| Formula | Space group | System | Method | Remark | Result |
|---|---|---|---|---|---|
| Mo₃N₆W | Cmcm | - | ML-r2SCAN meta-GGA | - | E_f -0.54 eV atom⁻¹ |
| Al0.1875Ga0.8125As/In0.125Al0.3125Ga0.5625As on GaAs(001) | - | - | ML-HSE06 with spin–orbit coupling | this method failed a lab check | conduction band lineup (In₀.₁₂₅Al₀.₃₁₂₅Ga₀.₅₆₂₅As measured from Al₀.₁₈₇₅Ga₀.₈₁₂₅As) 0.03 eV |
| scheelite-structured HfGeO₄(001) with a Sr(111) overlayer | - | - | ML-r2SCAN+rVV10 | this method failed a lab check | separation work 1.67 J/m² |
| amorphous Ca44C38B10Bi8 oxide | - | - | ML-r2SCAN+rVV10 | a learned potential made the glass | Young's modulus 57 GPa |
| As₂Cd₃Ga₂SSe₂ | Cm | - | ML-r2SCAN, with HSE06's ε∞ | - | ε_s 11.1 |
| Ti-terminated 211 MAX-structured Ti₂GaC(0001) with an In(101) overlayer | - | - | ML-r2SCAN+rVV10 | this method failed a lab check | separation work 3.16 J/m² |
| amorphous As₃₀Sb₁₆Se₄₀Te₁₄ | - | - | ML-r2SCAN+D3 | a learned potential made the glass | ΔE_f -0.03 eV atom⁻¹ |
| InₓGa₁₋ₓAs (x = 0.4375)/Al₀.₆₂₅Ga₀.₃₇₅As₀.₁₂₅Sb₀.₈₇₅ interface (substrate: InP(001)) | - | - | ML-HSE06 with spin–orbit coupling | this method failed a lab check | valence band lineup (In₀.₄₃₇₅Ga₀.₅₆₂₅As measured from Al₀.₆₂₅Ga₀.₃₇₅As₀.₁₂₅Sb₀.₈₇₅) -0.48 eV |
| V6Mn5 | P63/mmc | V migration by the vacancy mechanism, path: the easiest | ML-r2SCAN on a learned potential's paths | - | migration barrier 0.98 eV |
| R-3c Al2O3(0001) on Pm-3m TbMg(100) | - | - | ML-r2SCAN+rVV10 | this method failed a lab check | ideal work of separation (W_sep) 2.52 J/m² |
| crystalline NbZrN2 on amorphous Al2O3 | - | - | ML-r2SCAN meta-GGA | a learned potential made the glass; this method failed a lab check | EWF 4.08 eV |
| hexagonal NbN(10-12) deposited on Sr₂Nb₂O₇(010) | - | - | ML-r2SCAN+rVV10 with HSE06 band edges | this method failed a lab check | E_c − E_F at the interface -0.10 eV |